Estimates for ideal, clean interfaces

estimated r2SCAN+rVV10 gives the YZn (100)/Mo2C (101) interface an interfacial work of separation of 3.8 J/m².

estimated r2SCAN+rVV10 predicts that the HoMg (110)/Be2C (111) interface (remark: this method failed a lab check: work of separation) has an interfacial work of separation of 1.3 J/m².

estimated r2SCAN+rVV10 predicts that the Al (111)/ZrPtGe (100) interface has an interfacial work of separation of 3.2 J/m².

estimated r2SCAN+rVV10 predicts that the Cr (110)/olivine-type BeAl2O4 (101) interface (remark: this method failed a lab check: a work of adhesion's change between two substrates) has an interfacial work of separation of 1.6 J/m².

estimated r2SCAN+rVV10 gives the LiPd (10-10)/Sc2Si2O7 (010) interface (remark: this method failed a lab check: work of separation) an interfacial work of separation of 1.7 J/m².

estimated r2SCAN+rVV10 predicts that the Ag (110)/Ru (0001) interface has an interfacial work of separation of 2.8 J/m².

estimated r2SCAN+rVV10 gives the TiN (100)/InP (110) interface (remark: this method failed a lab check: work of separation) an interfacial work of separation of 0.8 J/m².

estimated r2SCAN+rVV10 gives the InBO3 (10-11)/cubic C (110) interface an interfacial work of separation of 1.4 J/m².

estimated r2SCAN+rVV10 gives the V (110)/Pd7Se4 (010) interface an interfacial work of separation of 3.9 J/m².

estimated r2SCAN+rVV10 gives the CoPt (100)/Ni3Sn4 (100) interface an interfacial work of separation of 3.6 J/m².

estimated r2SCAN+rVV10 gives the PdCu3 (110)/K2MgH4 (001) interface (remark: this method failed a lab check: work of separation) an interfacial work of separation of 0.9 J/m².

estimated r2SCAN+rVV10 predicts that the LaSb (100)/Nb3Si (100) interface has an interfacial work of separation of 1.9 J/m².

estimated r2SCAN+rVV10 predicts that the ErAs (100)/PtTe2 (0001) interface has an interfacial work of separation of 0.6 J/m².

estimated r2SCAN+rVV10 predicts that the Ti2InN (0001)/Hf2S (0001) interface has an interfacial work of separation of 4.1 J/m².

estimated r2SCAN+rVV10 predicts that P63/mmc La(0001) on Pm-3n Nb3Pt(111) has an interfacial work of separation of 3.3 J/m².

estimated r2SCAN+rVV10 gives the Al (111)/YMg (100) interface an interfacial work of separation of 2.4 J/m².

estimated r2SCAN+rVV10 gives the Fe2B (101)/MoGe2 (001) interface an interfacial work of separation of 3.4 J/m².

estimated r2SCAN+rVV10 predicts that F-43m BeS(110) on Pnma Sr2Ge(100) has an interfacial work of separation of 0.6 J/m².

estimated r2SCAN+rVV10 predicts that Fm-3m Co2MnSi(111) on P63/mmc Zn(0001) has an interfacial work of separation of 3.2 J/m².

estimated r2SCAN+rVV10 predicts that the Ta (110)/Ag2SO4 (011) interface (remark: this method failed a lab check: work of separation) has an interfacial work of separation of 2.5 J/m².

estimated r2SCAN+rVV10 predicts that P63/mmc Ta2AlC(0001) on R-3c LaCuO3(01-12) has an interfacial work of separation of 8.1 J/m².

estimated r2SCAN+rVV10 predicts that the PtSn2 (111)/trigonal Pr2O3 (0001) interface (remark: this method failed a lab check: work of separation) has an interfacial work of separation of 0.7 J/m².

estimated r2SCAN+rVV10 gives the Pt2Ge (10-10)/SrTiN2 (001) interface (remark: this method failed a lab check: work of separation) an interfacial work of separation of 1.4 J/m².

estimated r2SCAN+rVV10 predicts that the Sb (0001)/CsS (101) interface (remark: this method failed a lab check: work of separation) has an interfacial work of separation of 0.2 J/m².

estimated r2SCAN+rVV10 predicts that Pm-3m ScAl3(110) on Cmmm Ta5B6(010) has an interfacial work of separation of 3.6 J/m².

estimated r2SCAN+rVV10 predicts that the Ir3Ge7 (110)/Ta2O5 (100) interface (remark: this method failed a lab check: work of separation) has an interfacial work of separation of 0.8 J/m².

estimated r2SCAN+rVV10 predicts that Fm-3m Cu(111) on F-43m DyNiSb(100) (remark: this method failed a lab check: work of separation) has an interfacial work of separation of 2.3 J/m².

estimated r2SCAN+rVV10 predicts that the In (101)/Ta-terminated TaN (0001) (ε-TaN type) interface (remark: this method has passed no lab check, and failed one on pairs that react) has an interfacial work of separation of 3.5 J/m².

estimated r2SCAN+rVV10 predicts that the Ir (001)/fluorite-type SrF2 (110) interface (remark: this method failed a lab check: a work of adhesion's change between two substrates) has an interfacial work of separation of 0.6 J/m².

estimated r2SCAN+rVV10 predicts that the NbIr3 (110)/YSi (111) interface has an interfacial work of separation of 4.2 J/m².

estimated r2SCAN+rVV10 gives the Sb (0001)/orthorhombic perovskite-type CaTiO3 (100) interface (remark: this method failed a lab check: a work of adhesion's change between two substrates) an interfacial work of separation of 0.3 J/m².

estimated r2SCAN+rVV10 gives the NdCd (111)/hexagonal GaN (0001)B interface (remark: this method failed a lab check: work of separation) an interfacial work of separation of 3.3 J/m².